These calculated values have been blurred a little, so none is exact

Crystal & Space group & Case & Functional & Remark & Result \\
\hline
HfZrO4 & Pc & carbon at an oxygen site next to tungsten substituting for hafnium, an ordered alloy & approximate HSE06 & the host may rearrange around C_O–W_Hf(+6); C_O–W_Hf(+6) may not be converged & transition level above valence band (+6/0) 2.67 eV \\
h-BN & P63/mmc & Si on B's site next to a vacancy of B & approximate HSE06 & - & transition level above valence band (-1/-2) 3.44 eV \\
monoclinic HfO2 & - & Zr occupying one Hf site directly beside substitutional S on the O site & approximate HSE06 & S_O–Zr_Hf(+6) has rearranged away from the named sites; S_O–Zr_Hf(+6) may not be converged & ε(+6/+4) above the valence band maximum 1.22 eV \\
hexagonal La2O3 & - & single O vacancy paired with a single O vacancy at nearest-neighbour distance & approximate HSE06 & - & E(0/-1) − E_VBM 4.78 eV \\
zinc-blende GaAs & - & In_Ga substitutional defect immediately neighbouring Ga substituting for As & approximate HSE06 & - & -1/-2 ionization level above the VBM 0.83 eV \\
wurtzite GaN & - & Cd_Ga-Fe_Ga pair & approximate HSE06 & - & ε(+1/0) above the valence band maximum -0.45 eV \\
2H-WSe2 & P63/mmc & O substituting for Se next to N occupying one Se site & approximate HSE06 & N_Se–O_Se(+1) has its parts in two layers; at or just beyond a band edge in HSE06 & transition level for +1/0 relative to the VBM 0.16 eV \\
α-quartz SiO2 & - & nearest-neighbor pair of an oxygen vacancy and substitutional carbon on the silicon sublattice & approximate HSE06 & some electrons of C_Si–v_O(-3) may be the host's own; C_Si–v_O(-3) may not be converged & (-2/-3) level measured from the valence band maximum 7.8 eV \\
corundum (Al2O3) & - & Ti_Al-Y_Al pair & approximate HSE06 & - & -1/-2 thermodynamic level (from VBM) 8.21 eV \\
hafnon, HfSiO4 & - & B_Si-F_O complex & approximate HSE06 & - & location of ε(0/-2) above the valence band edge 6.5 eV \\
wurtzite AlN & - & Zn at a site normally held by Al with Y at a site normally held by Al as its nearest neighbour & approximate HSE06 & - & energy of the 0/-1 transition above the valence band top 1.34 eV \\
monoclinic ZrO2 & - & Nb on Zr's site & approximate HSE06 & - & +1/0 level, VBM-referenced 3.74 eV \\